Estimated by a model fitted to DFT

## Pm-3m ZrRu(110) on P63/mmc VP(10-10)
ML-estimated r²SCAN+rVV10 results
ideal work of separation (W_sep): 3.5 J/m2